These calculated values have been blurred a little, so none is exact

We ran approximate HSE06 on P migration by the interstitial mechanism in HfO2 in P21/c (monoclinic, charge -1) and found that its migration energy barrier Em parallel to the (1 0 0) plane is 2.06 eV.